the In0.0625Al0.4375Ga0.5N/Al0.375Ga0.625N interface, coherently strained to (10−10)-oriented GaN was studied in ML-HSE06 + spin-orbit coupling, where its estimated band gap Eg of the second layer equals 3.75 eV.
the GaAs0.4375Sb0.5625/In0.9375Al0.0625As interface, coherently strained to (001)-oriented GaSb was studied in ML-HSE06 + spin-orbit coupling, where its estimated band gap Eg of the second layer equals 0.357 eV.
Within ML-HSE06 + spin-orbit coupling, the Ge0.9375Sn0.0625/Si0.375Ge0.625 interface, coherently strained to (001)-oriented Si0.75Ge0.25 is found to have an estimated band gap Eg of the second layer of 0.81 eV.
Within ML-HSE06 + spin-orbit coupling, the Si0.0625Ge0.9375/Hg0.3125Mg0.6875S interface, coherently strained to (001)-oriented Si is found to have an estimated band gap Eg of the second layer of 2.20 eV.
Within ML-HSE06 + spin-orbit coupling, the ZnS0.9375Te0.0625/Si0.875Ge0.125 interface, coherently strained to (001)-oriented Si0.90625Ge0.09375 is found to have an estimated band gap Eg of the second layer of 1.13 eV.
Within ML-HSE06 + spin-orbit coupling, Zn0.25Cd0.75Se/AlSb on In0.81Al0.19As(001) is found to have an estimated band gap Eg of the second layer of 1.34 eV.
the Zn0.0625Mg0.9375S0.0625Se0.9375/InSb interface, coherently strained to (110)-oriented InP was studied in ML-HSE06 + spin-orbit coupling, where its estimated band gap Eg of the second layer equals 0.111 eV.
the Si0.03125Ge0.96875/In0.25Al0.25Ga0.5As interface, coherently strained to (110)-oriented Ge was studied in ML-HSE06 + spin-orbit coupling, where its estimated band gap Eg of the second layer equals 1.39 eV.
the CdSe/In0.9375Al0.0625As0.5Sb0.5 interface, coherently strained to (001)-oriented GaSb was studied in ML-HSE06 + spin-orbit coupling, where its estimated band gap Eg of the second layer equals 0.193 eV.
the GaSb/Al0.25Ga0.75As0.375P0.625 interface, coherently strained to (001)-oriented GaAs was studied in ML-HSE06 + spin-orbit coupling, where its estimated band gap Eg of the second layer equals 1.78 eV.
Within ML-HSE06 + spin-orbit coupling, the ZnSe/GaP0.875Sb0.125 interface, coherently strained to (001)-oriented ZnSe is found to have an estimated band gap Eg of the second layer of 1.58 eV.
the In0.8125Ga0.1875As/Cd0.0625Mg0.9375S0.6875Se0.3125 interface, coherently strained to (001)-oriented InP was studied in ML-HSE06 + spin-orbit coupling, where its estimated band gap Eg of the second layer equals 3.65 eV.